{"formula": "CdAg2GeSe4", "sg": "I-42m, no. 121", "xc": "ML-r2SCAN meta-GGA", "K0 [GPa]": 52}
{"formula": "Sc-Th-Pt-Ga compound ScThPt4Ga2", "sg": "P-6m2, no. 187", "xc": "ML-r2SCAN meta-GGA", "predicted band-gap energy [eV]": 0.00}
{"formula": "ScPd3 on AlGaN2(0001)", "xc": "ML-r2SCAN meta-GGA", "areal energy density of the interface [J/m^2]": 1.17}
{"formula": "La-Pt-Mn compound LaPt4Mn", "sg": "R3, no. 146", "xc": "ML-r2SCAN meta-GGA", "predicted band-gap energy [eV]": 0.00}
{"formula": "glassy Hf0.96Zr0.04O2", "xc": "ML-r²SCAN with HSE06's shift", "remark": "a learned potential made the glass; this method failed a lab check", "predicted Tauc optical gap [eV]": 5.42}
{"formula": "Nb-Pt-Sn compound NbPtSn", "sg": "F-43m, no. 216", "case": "neutral vacancy on the niobium sublattice (V_{Nb}), Nb-rich", "xc": "ML-r2SCAN meta-GGA", "E_form [eV]": 0.05}
{"formula": "Zr4Cu2Os9Pt3", "sg": "P4/mmm", "xc": "ML-DFT (PBEsol)", "intrinsic resistivity at 300 K [uOhm cm]": 27.1}
{"formula": "tantalum pentoxide (100) (C2/c) on top of arsenic triselenide (010) (P21/c), fit 2", "xc": "ML-r²SCAN+rVV10", "remark": "this method failed a lab check", "work of separation [J/m^2]": 0.36}